Output of a DFT surrogate for known or invented materials:

crystal & symmetry & method & predicted bandgap [eV] \\
\hline
Cu$_{2}$InMn$_{3}$La$_{3}$Te$_{10}$ & Pna2$_{1}$, orthorhombic & ML-r²SCANh & 1.32 \\
SnThO$_{4}$ & P2$_{1}$/c, monoclinic & ML-DFT-PBEsol & 2.86 \\
Al$_{17}$NiRu$_{21}$Se$_{2}$ & P3m1, trigonal & ML-DFT (r2SCAN) & 0.00 \\
HfHg$_{3}$Se$_{2}$Cl$_{6}$ & P2$_{1}$/c, monoclinic & ML-r²SCAN+rVV10 & 3.21 \\
Nb$_{3}$Sb & Pm$\bar{3}$n, cubic & ML-DFT (r2SCAN) & 0.00 \\
Mn$_{4}$GaCa$_{3}$O$_{12}$ & Pm, monoclinic & ML-r²SCAN+U & 0.00 \\
MnV$_{3}$B$_{8}$ & Pm, monoclinic & ML-DFT (r2SCAN) & 0.00 \\
InHg$_{2}$LiTe$_{4}$ & I$\bar{4}$2m, tetragonal & ML-r²SCAN+rVV10 & 0.68 \\